Crystal  Symmetry  Case  Method  Remark  Result
a-ZrO₂ covered by crystalline Co₃Au  -  -  ML-r²SCAN  a learned potential made the glass  unrelaxed Wad 1.19 J/m2
non-crystalline Ge-Se-Te (26 at.% Se and 18 at.% Te, balance Ge)  -  -  ML-r2SCAN+rVV10  a learned potential made the glass  density (d) 5.13 g/cm3
Hg0.625Mg0.375Se/In0.3125Al0.6875As0.9375Sb0.0625 on InP(001)  -  -  ML-HSE06+SOC  this method failed a lab check  valence-band edge of Hg₀.₆₂₅Mg₀.₃₇₅Se above that of In₀.₃₁₂₅Al₀.₆₈₇₅As₀.₉₃₇₅Sb₀.₀₆₂₅ -0.38 eV
a-SiO₂ covered by Hf₃Tl  -  -  ML-r²SCAN  a learned potential made the glass  unrelaxed Wad 1.31 J/m2
Nb3In on AlGaN2(0001)  -  -  ML-r2SCAN with HSE06 band edges  this method failed a lab check  electron Schottky barrier 1.22 eV
K2PdF4  C2/m  -  ML-r²SCAN  -  electronic contribution to the dielectric constant 2.26
non-crystalline In₂₁.₄Si₁₄.₂Al₂.₇O₅₆.₂N₅.₆  -  -  ML-r²SCAN  a learned potential made the glass  estimated gap with tail states 2.69 eV
NdYSnS4  P63  (11-20) surface, from the bulk band edges  ML-HSE06  4f levels left out  ionization potential 4.96 eV
Sn₉NbSrKS₁₆  P1̄  -  ML-HSE06 with spin-orbit coupling  -  estimated VBM–CBM gap 0.94 eV
TaFeO₄  P2/c  vacancy-mediated oxygen self-diffusion, ion charge: -2, path: the easiest  ML-r2SCAN on a learned potential's paths  -  activation energy for migration 1.28 eV
Cr₅CsS₈  C2/m  -  ML-HSE06  -  electronic contribution to the dielectric constant 7.70
Ba3RaPt12O16  R-3m  -  ML-r²SCAN  -  formation energy per atom -1.23 eV atom⁻¹